Crystal	Space group	System	Functional	Mean of the two principal surface stresses (tension positive) [N/m]
Ta3C2N	Immm	(101) surface	ML-r²SCAN	0.8